- Cs6TlTe2H4Br13 (C2/m): ML-r2SCAN r2SCAN E_g w/o SOC 2.45 eV
- Al4Fe3Cu21Sb8 (P-62m): ML-r2SCAN C11 167 GPa
- Sc2ZrTaN5 (P-1): ML-r2SCAN+SOC valence-band spin-splitting coefficient α 0.0000 eV Å
- CsSn (P-421m), (310) surface, from the bulk band edges: ML-r2SCAN EA 1.30 eV
- TbSF (P4/nmm), Pr_Tb center, defect formation energy minimized over growth conditions: ML-r2SCAN with HSE06 band edges (remark: further charges may be stable) defect formation energy of the +1 charge state for E_F at the valence band edge 0.08 eV
- KNdO2 (P6_3/mmc): ML-r2SCAN polaron binding energy for electrons 171 meV
- melt-quenched amorphous SiAlON (35.9 at.% Si, 1.9 at.% Al, 37.3 at.% O and 24.9 at.% N): ML-r2SCAN+rVV10 (remark: a learned potential made the glass) mean bond distance 1.683 angstrom
- La5Mg8Ga7Pt3 (Immm): ML-r2SCAN lowest principal unscreened plasma frequency 2.04 eV
- CaBeSn2As4 (I-4), V_Be center, defect formation energy minimized over growth conditions: ML-r2SCAN with HSE06 band edges (remark: further charges may be stable) defect formation energy of the +1 charge state for E_F at the valence band edge 1.15 eV
- Ca2Mg6Be7Bi2As8 (I4/m): ML-r2SCAN+rVV10 shifted to the HSE06 gap direct optical absorption onset E_onset at 10 μm⁻¹ 2.45 eV
- Cs2HBr (Cmcm): ML-r2SCAN+SOC spin splitting of the conduction band 0.0 meV
- Si4As2O11 (P1), evaluated at temperature T = 300 K: ML-r2SCAN 50% thermal conductivity accumulation frequency 58.8 cm⁻¹
- ScCuBaSe3 (P2_1/m): ML-HSE06 estimated smallest same-k valence-to-conduction gap with SOC 1.15 eV
- MgSb2O4 (Pbcm), (110) surface plane, from the bulk band edges: ML-r2SCAN EA 3.33 eV
- Ga8Si3Se8 (I-42d), evaluated at temperature T = 300 K: ML-r2SCAN+rVV10 50% thermal conductivity accumulation frequency 35.8 cm⁻¹
- Al5P3Se3 (P-3m1): ML-r2SCAN+rVV10 estimated band gap volume deformation potential 2.71 eV